Estimates for ideal, clean interfaces

Hf(0001)/fluorite-type SrF2(110) interface; estimated r2SCAN+rVV10 (remark: this method failed a lab check: a work of adhesion's change between two substrates); interfacial cleavage energy 0.89 J m-2
Hf(0001) (P63/mmc)/GaSb(111)A (F-43m) stack; estimated r2SCAN+rVV10 (remark: this method failed a lab check: work of separation); work of separation (WoS) 2.46 J m-2
Fm-3m ZrO2(111) on Fm-3m GeTe(111); estimated r2SCAN+rVV10; work of separation (WoS) 0.63 J m-2
NbN(100) (Fm-3m)/DyNiSb(100) (F-43m) stack; estimated r2SCAN+rVV10 (remark: this method failed a lab check: work of separation); work of separation (WoS) 2.01 J m-2